Neural-network predictions for known or invented materials (not first-principles results):

When AcMgYSiO₆ (C2/c, monoclinic) is calculated with an ML model of an optimally tuned hybrid with spin-orbit coupling, the estimated band gap is 7.4 eV.
When Rh₃LiRb₂F₁₂ (R-3m, rhombohedral) is calculated with ML-HSE06, the estimated band gap is 3.4 eV.
When MgHf3O (Cmcm) is calculated with ML-HSE06, the estimated band gap is 0.0 eV.
We ran ML-HSE06 on Co₂SiPd₈ (C2/m, monoclinic) and found that its estimated band gap is 0.0 eV.
When Sb₂SiO₅ (Cmc2₁, orthorhombic) is calculated with ML-HSE06, the estimated band gap is 4.3 eV.
We ran ML-HSE06 on GaAgSi₂As₄ (I-4, tetragonal) and found that its estimated band gap is 1.1 eV.
We ran ML-HSE06 on Sn₃Ag₉FeAsP₂₂ (C2/c, monoclinic) and found that its estimated band gap is 0.4 eV.
We ran ML-HSE06 on ReRuSiO₈ (C222₁, orthorhombic) and found that its estimated band gap is 2.0 eV.
We ran ML-HSE06 on Ti₃Al₂ZnO₁₀ (Amm2, orthorhombic) and found that its estimated band gap is 4.2 eV.
When GeSi3S4 (R3m) is calculated with ML-HSE06, the estimated band gap is 1.3 eV.
We ran ML-HSE06 on Na₃Te₂Br (P6₃/mmc, hexagonal) and found that its estimated band gap is 1.3 eV.
We ran ML-HSE06 on Au₁₀Bi₂₁Th₃₀Se₇ (P-31m, trigonal) and found that its estimated band gap is 0.0 eV.